Formula; Functional; Remark; E_c − E_F at the interface [eV]
P63/mmc Zr(0001) on P-62m CaAgAs(0001); ML-r²SCAN+rVV10 with HSE06 band edges; this method failed a lab check; 0.07